Rough figures, taken from calculations and perturbed at random

formula, symmetry, case, functional, remark, result
HfZrO4, "Pc, monoclinic", "Y–La complex (Y(Hf)–La(Hf)), ordered alloy structure", approximate HSE, -, charge-state transition level (0/−2) referenced to the VBM 0.86 eV
diamond cubic Si, -, Li–Pt complex (Li(i)–Pt(Si)), approximate HSE, -, charge-state transition level (0/−1) referenced to the VBM 0.54 eV
hafnon (HfSiO4), -, La–F complex (La(Hf)–F(O)), approximate HSE, the host may rearrange around F_O–La_Hf(-2), charge-state transition level (0/−2) referenced to the VBM 6.26 eV
monoclinic HfO2, P21/c, C on O's site next to Sr on Hf's site, approximate HSE, C_O–Sr_Hf(+4) may not be converged, charge-state transition level (+4/+2) referenced to the VBM 2.61 eV
α-Al2O3, "R-3c, rhombohedral", Cu–Ga complex (Cu(i)–Ga(Al)), approximate HSE, the host may rearrange around Ga_Al–Cu_i(-1), charge-state transition level (+1/−1) referenced to the VBM 6.8 eV
hexagonal La2O3, -, vacancy–Ge complex (V(O)–Ge(La)), approximate HSE, -, charge-state transition level (+1/−1) referenced to the VBM 3.47 eV
4H-SiC, -, N–Cl complex (N(C)–Cl(C)), approximate HSE, -, charge-state transition level (0/−1) referenced to the VBM 3.55 eV
β-Si3N4, -, P–B complex (P(Si)–B(Si)), approximate HSE, -, charge-state transition level (0/−2) referenced to the VBM 4.43 eV
wurtzite AlN, "P63mc, hexagonal", Hf–Hf complex (Hf(Al)–Hf(Al)), approximate HSE, -, charge-state transition level (+1/0) referenced to the VBM 4.12 eV
sinoite (Si2N2O), -, O-site vacancy (V(O)), approximate HSE, -, charge-state transition level (−1/−2) referenced to the VBM 6.32 eV
zincblende GaSb, "F-43m, cubic", vacancy–Te complex (V(Sb)–Te(Sb)), approximate HSE, Te_Sb–v_Sb(0) can rearrange into a lower defect; the host may rearrange around Te_Sb–v_Sb(0); Te_Sb–v_Sb can rearrange into a lower defect, charge-state transition level (0/−2) referenced to the VBM 0.55 eV
bixbyite In2O3, "Ia-3, cubic", Si–C complex (Si(In)–C(O)), approximate HSE, C_O–Si_In(+5) has rearranged away from the named sites; C_O–Si_In(+5) may not be converged; C_O–Si_In(+4) has rearranged away from the named sites, charge-state transition level (+5/+4) referenced to the VBM 1.57 eV